ML-r²SCAN+rVV10 predicts that amorphous Zr₀.₃₄Hf₀.₂₈Sr₀.₂₈Al₀.₁Ox (remark: a learned potential made the glass) has a density of 5.98 g/cm³.
ML-r²SCAN+rVV10 gives amorphous Ge–Te–Se (38 at.% Ge, 54 at.% Te and 8 at.% Se) (remark: a learned potential made the glass) a density of 5.32 g/cm³.
ML-r²SCAN+rVV10 gives amorphous Si-Al-O-N (cation ratio Si:Al = 79:21, N/(N+O) = 0.37) (remark: a learned potential made the glass) a density of 2.73 g/cm³.
ML-DFT-r2SCAN predicts that amorphous Fe–Nb–B (83 at.% Fe, 6 at.% Nb and 11 at.% B) (remark: a learned potential made the glass) has a density of 7.60 g/cm³.
ML-r²SCAN+rVV10 predicts that amorphous Hf₀.₅₉Si₀.₂₄Ti₀.₁Y₀.₀₇Ox (remark: a learned potential made the glass) has a density of 6.88 g/cm³.
ML-r²SCAN+rVV10 gives amorphous B₀.₅₈Zn₀.₁₉Al₀.₁₂Ba₀.₁₁Ox (remark: a learned potential made the glass) a density of 3.33 g/cm³.
ML-r²SCAN+rVV10 gives amorphous Zn60Si36Sn4 oxide (remark: a learned potential made the glass) a density of 4.23 g/cm³.
ML-r²SCAN+rVV10 gives amorphous Si-B-O-N (cation ratio Si:B = 83:17, N/(N+O) = 0.05) (remark: a learned potential made the glass) a density of 2.18 g/cm³.